A fitted model's guesses for known or invented materials (not simulated directly).

- crystalline BaZr on top of a-ZrO₂: ML-DFT (r2SCAN) (remark: a learned potential made the glass; this method failed a lab check) eWF 3.52 eV